# Estimates from a network trained on simulations for known or invented materials (not calculations)

formula	functional	remark	result
melt-quenched amorphous Si0.4Sc0.33Mg0.27Ox	ML-DFT-r2SCAN	a learned potential made the glass	estimated electronic band gap taking tail states into account 4.28 eV
melt-quenched amorphous Ge–As–Se (19 at.% Ge, 40 at.% As and 41 at.% Se)	ML-DFT-HSE06	a learned potential made the glass	estimated E_g excluding tail states 1.92 eV
melt-quenched amorphous As–Te–Se (30 at.% As, 58 at.% Te and 12 at.% Se)	ML-r2SCAN+D3	a learned potential made the glass	estimated E_g excluding tail states 1.03 eV
melt-quenched amorphous Ge–As–Sb (26 at.% Ge, 11 at.% As and 63 at.% Sb)	ML-r2SCAN+D3	a learned potential made the glass	estimated E_g excluding tail states 1.05 eV
melt-quenched amorphous Ta-Si-O-N (cation ratio Ta:Si = 61:39, N/(N+O) = 0.06)	ML-DFT-HSE06	a learned potential made the glass	estimated electronic band gap taking tail states into account 4.26 eV
melt-quenched amorphous Ge–Si–Te–Se (38 at.% Ge, 15 at.% Si, 18 at.% Te and 29 at.% Se)	ML-DFT-HSE06	a learned potential made the glass	estimated E_g excluding tail states 1.64 eV
melt-quenched amorphous Ga–Sb–Te (34 at.% Ga, 17 at.% Sb and 49 at.% Te)	ML-r2SCAN+D3	a learned potential made the glass	estimated E_g excluding tail states 1.25 eV
melt-quenched amorphous Si0.65Al0.26Mg0.09Ox	ML-DFT-r2SCAN	a learned potential made the glass	estimated electronic band gap taking tail states into account 4.64 eV
melt-quenched amorphous Sr0.42Si0.35Ta0.23Ox	ML-DFT-r2SCAN	a learned potential made the glass	estimated electronic band gap taking tail states into account 4.12 eV
amorphous Sb13Si10Se48Te29	ML-DFT-HSE06	a learned potential made the glass	estimated E_g excluding tail states 1.67 eV
melt-quenched amorphous Si0.48Al0.43Y0.09Ox	ML-DFT-HSE06	a learned potential made the glass	estimated electronic band gap taking tail states into account 5.71 eV
amorphous Si65Y28Sr7 oxide	ML-DFT-r2SCAN	a learned potential made the glass	estimated electronic band gap taking tail states into account 4.67 eV
melt-quenched amorphous Sb–Te–S (17 at.% Sb, 30 at.% Te and 53 at.% S)	ML-r2SCAN+D3	a learned potential made the glass	estimated E_g excluding tail states 1.18 eV
amorphous Si66Sr34 oxynitride with 14% N	ML-DFT-HSE06	a learned potential made the glass	estimated electronic band gap taking tail states into account 4.53 eV
amorphous Ge17Si18Ga16Se49	ML-DFT-HSE06	a learned potential made the glass	estimated E_g excluding tail states 2.08 eV
amorphous Al51La38Si11 oxide	ML-DFT-HSE06	a learned potential made the glass	estimated electronic band gap taking tail states into account 5.34 eV
amorphous Al64La15Y11Si10 oxide	ML-DFT-r2SCAN	a learned potential made the glass	estimated electronic band gap taking tail states into account 4.26 eV
amorphous As64Al36 oxide	ML-DFT-HSE06	a learned potential made the glass	estimated electronic band gap taking tail states into account 4.70 eV
melt-quenched amorphous SiScNbOx (Si:Sc:Nb = 87:10:3)	ML-DFT-HSE06	a learned potential made the glass	estimated electronic band gap taking tail states into account 5.54 eV
melt-quenched amorphous Al–As–Te (21 at.% Al, 22 at.% As and 57 at.% Te)	ML-r2SCAN+D3	a learned potential made the glass	estimated E_g excluding tail states 1.21 eV
amorphous Al41Si38Mg21 oxide	ML-DFT-HSE06	a learned potential made the glass	estimated electronic band gap taking tail states into account 5.39 eV
amorphous Ta71Al18La11 oxide	ML-DFT-r2SCAN	a learned potential made the glass	estimated electronic band gap taking tail states into account 3.73 eV
melt-quenched amorphous Ge–S (9 at.% Ge and 91 at.% S)	ML-r2SCAN+D3	a learned potential made the glass	estimated E_g excluding tail states 2.50 eV
melt-quenched amorphous Sr0.51Al0.26Si0.23Ox	ML-DFT-r2SCAN	a learned potential made the glass	estimated electronic band gap taking tail states into account 3.92 eV
melt-quenched amorphous SiAlTaOx (Si:Al:Ta = 88:8:4)	ML-DFT-HSE06	a learned potential made the glass	estimated electronic band gap taking tail states into account 5.81 eV
melt-quenched amorphous Si-Ta-Al-O-N (cation ratio Si:Ta:Al = 69:25:6, N/(N+O) = 0.31)	ML-DFT-HSE06	a learned potential made the glass	estimated electronic band gap taking tail states into account 3.42 eV
amorphous As39Ge15S28Se18	ML-DFT-HSE06	a learned potential made the glass	estimated E_g excluding tail states 2.22 eV
melt-quenched amorphous Si-Sc-Y-Ti-O-N (cation ratio Si:Sc:Y:Ti = 65:25:6:4, N/(N+O) = 0.28)	ML-DFT-HSE06	a learned potential made the glass	estimated electronic band gap taking tail states into account 3.94 eV
melt-quenched amorphous Ta-Y-Si-O-N (cation ratio Ta:Y:Si = 44:33:23, N/(N+O) = 0.4)	ML-DFT-r2SCAN	a learned potential made the glass	estimated electronic band gap taking tail states into account 2.78 eV
amorphous Mg54Si46 oxynitride with 18% N	ML-DFT-HSE06	a learned potential made the glass	estimated electronic band gap taking tail states into account 4.33 eV
melt-quenched amorphous Mg–Te–Se (16 at.% Mg, 25 at.% Te and 59 at.% Se)	ML-DFT-HSE06	a learned potential made the glass	estimated E_g excluding tail states 1.80 eV
melt-quenched amorphous Ge–Si–Te–Se (11 at.% Ge, 8 at.% Si, 53 at.% Te and 28 at.% Se)	ML-r2SCAN+D3	a learned potential made the glass	estimated E_g excluding tail states 1.18 eV